Surrogate-model predictions

We ran ML-r²SCAN+rVV10 on Cr(110) on top of scheelite-type SrMoO4(001) (remark: this method failed a lab check: a work of adhesion's change between two substrates) and found that its interfacial work of separation is 1.52 J m-2.

We ran ML-r²SCAN+rVV10 on NdAlO3(11-20) on a ferroelectric orthorhombic HfO2(110) substrate and found that its interfacial work of separation is 2.46 J m-2.

We ran ML-r²SCAN+rVV10 on ZrSiSe(001) on a Mg3NF3(100) substrate (remark: this method failed a lab check: work of separation) and found that its interfacial work of separation is 0.43 J m-2.

We ran ML-r²SCAN+rVV10 on P6/mmm SrAg5(11-21) on I4/mmm TiGa3(112) and found that its interfacial work of separation is 1.87 J m-2.